{"formula": "HgS", "sg": "F-43m", "case": "Li on Hg's site", "xc": "ML-HSE06", "remark": "further charges may be stable", "ε(0/+) − Ev [eV]": 0.01}
{"formula": "Ag2ZnSnTeS3", "sg": "Cm", "xc": "ML-r2SCAN+rVV10", "remark": "without LO-TO splitting", "top zone-centre optical mode [cm⁻¹]": 337}
{"formula": "VZn2Al", "sg": "P4/mmm", "xc": "ML-r2SCAN", "formation enthalpy [eV per atom]": -0.23}
{"formula": "a-Al2O3 with a Be3W metal gate, interfacial oxygen 7 nm⁻²", "xc": "ML-r2SCAN", "remark": "a learned potential made the glass; this method failed a lab check", "effective work function of the metal on the dielectric [eV]": 4.05}